Approximate values from a learned model for real and hypothetical materials

Crystal; Functional; Remark; Energy of formation ΔE_f [eV atom⁻¹]
amorphous Ba59Cu21Nb20 oxide; ML-r2SCAN+rVV10; a learned potential made the glass; -2.8